Machine-learning estimates for known or invented materials (not simulated directly):

Ga29Te64Fe7 glass / ML-r2SCAN with HSE06's shift (remark: a learned potential made the glass; this method failed a lab check) / estimated optical gap E_opt from Tauc extrapolation 0.81 eV
crystalline Mo3NbN4/amorphous zirconia gate stack / ML-DFT (r2SCAN) (remark: a learned potential made the glass; this method failed a lab check) / gate electrode EWF 3.78 eV
Co2La (R-3m) / ML-r2SCAN+rVV10, quasi-harmonic to first order / average linear CTE at room temperature (r2SCAN) 14.8 ×10⁻⁶ K⁻¹
Cu2PdZr (Cmcm) / ML-DFT (r2SCAN) / G 49 GPa
Ba4Ni2PdRh4Te2Zn2 (P3) / ML-DFT (r2SCAN) / G 23.5 GPa
AlGa2N3 (Imm2), Ni-on-Ga substitution (Ni(Ga)) / ML-r2SCAN with HSE06 band edges (remark: further charges may be stable) / (0/+) charge transition level above the VBM 0.54 eV
As10Co6La3SSc2 (C2/m) / ML-DFT (r2SCAN) / average linear thermal expansion coefficient at room temperature 11.7 ×10⁻⁶ K⁻¹
Ba2CrNiO6 (Fm-3m), vacancy-mediated Ba self-diffusion, ion charge: 2, path: the easiest / ML-HSE06 on a learned potential's paths / migration barrier Em 3.64 eV